Estimated by a model fitted to DFT

ML-estimated r2SCAN+rVV10 run on Fm-3m ZrB12(111) on F-43m ZnTe(111)B (remark: this method failed a lab check: work of separation) finished: separation work = 0.89 J/m^2
ML-estimated r2SCAN+rVV10 run on Co2Si(101) deposited on MnTe(0001) (remark: this method failed a lab check: work of separation) finished: separation work = 1.99 J/m^2
ML-estimated r2SCAN+rVV10 run on Pbam Y4C5(100) on P42/mnm GeO2(110) (remark: this method failed a lab check: work of separation) finished: separation work = 1.87 J/m^2
ML-estimated r2SCAN+rVV10 run on hexagonal MoTe2(0001) deposited on trigonal La2O3(0001) finished: separation work = 0.32 J/m^2
ML-estimated r2SCAN+rVV10 run on Ca(111) on IrO2(110) (rutile structure) (remark: this method has passed no lab check, and failed one on pairs that react) finished: ideal work of separation (W_sep) = 4.51 J/m^2
ML-estimated r2SCAN+rVV10 run on W2C(101) deposited on Cu(110) finished: separation work = 4.08 J/m^2
ML-estimated r2SCAN+rVV10 run on R-3c Ni3C(01-12) on R-3c NaNO3(0001) (remark: this method failed a lab check: work of separation) finished: separation work = 0.72 J/m^2
ML-estimated r2SCAN+rVV10 run on C2/m Pt3Si(11-1) on Fm-3m AgBr(100) (remark: this method failed a lab check: work of separation) finished: separation work = 1.29 J/m^2